Estimated by a model fitted to DFT

[estimated HSE06] polar orthorhombic HfO2, Cu replacing a Hf atom next to a Si atom occupying a Hf site (remark: shallow levels aren't counted): ε(-2/-3) measured down from the conduction band edge = 3.21 eV